Learned estimates of DFT results for known or invented materials

Calculations on YMn2Ga4 [I4/mmm] with ML-DFT-r2SCAN yield a width of the hyperbolic region of 0.000 eV. With ML-DFT-r2SCAN, we obtain for Cu₂Pt₅Ge [C222₁] a width of the hyperbolic region of 0.000 eV. With ML-DFT-r2SCAN, we obtain for Nb₃Mg [Pmm2] a width of the hyperbolic region of 0.000 eV. With ML-DFT-r2SCAN, we obtain for Ga₂Cu₅Sr [Immm] a width of the hyperbolic region of 0.000 eV. With ML-DFT-r2SCAN, we obtain for PdBeMn₆Ti₃N₃ [C2] a width of the hyperbolic region of 0.000 eV. Calculations on Sc4Pt2Cu [R-3m] with ML-DFT-r2SCAN yield a width of the hyperbolic region of 0.000 eV. With ML-DFT-r2SCAN, we obtain for Mg4ZnNi4 [I4/mmm] a width of the hyperbolic region of 0.000 eV. Calculations on Sc3Hf2TaN6 [C2/m] with ML-DFT-r2SCAN yield a width of the hyperbolic region of 0.000 eV. With ML-r²SCAN+rVV10, we obtain for La₄SbPo₃ [I4/mmm] a width of the hyperbolic region of 0.000 eV. Calculations on Ca₃Si₄Ni₂Ir [Cm] with ML-DFT-r2SCAN yield a width of the hyperbolic region of 0.000 eV. With ML-DFT-r2SCAN, we obtain for Rh₃RuSc₄ [I4/mmm] a width of the hyperbolic region of 0.000 eV. Calculations on NiGa₃In₆Mg₁₉Y₃Ba₆ [I4/mmm] with ML-DFT-r2SCAN yield a width of the hyperbolic region of 0.000 eV. With ML-DFT-r2SCAN, we obtain for K₃BaB₂O₆ [P3̄m1] a width of the hyperbolic region of 0.132 eV. With ML-DFT-r2SCAN, we obtain for IrZnHf₆SrN₅ [Cmcm] a width of the hyperbolic region of 0.000 eV. Calculations on In₂Cd₁₁Na [Ibam] with ML-DFT-r2SCAN yield a width of the hyperbolic region of 0.000 eV. With ML-DFT-r2SCAN, we obtain for P₂HfZn₆ [P3̄m1] a width of the hyperbolic region of 0.000 eV. With ML-DFT-r2SCAN, we obtain for Ba2Pd9Ag [P4/mmm] a width of the hyperbolic region of 0.000 eV. With ML-DFT-r2SCAN, we obtain for Sn₂Mg₆Sc [P4/mmm] a width of the hyperbolic region of 0.000 eV. With ML-DFT-r2SCAN, we obtain for Ir₃GaIn₂EuLa₂ [P6̄m2] a width of the hyperbolic region of 0.000 eV. With ML-DFT-r2SCAN, we obtain for InGaFe₂Pd₂Ti₂ [P4̄m2] a width of the hyperbolic region of 0.000 eV. With ML-DFT-r2SCAN, we obtain for Sn₄Zn₄Sm₃ [Immm] a width of the hyperbolic region of 0.000 eV. Calculations on IrInZr₄ [I422] with ML-DFT-r2SCAN yield a width of the hyperbolic region of 0.000 eV. Calculations on CuPd₆Mg₂ [P4₂/mnm] with ML-DFT-r2SCAN yield a width of the hyperbolic region of 0.000 eV. Calculations on Ir₅NiCo₂₇Al₃Ta₆ [P1] with ML-DFT-r2SCAN yield a width of the hyperbolic region of 0.000 eV.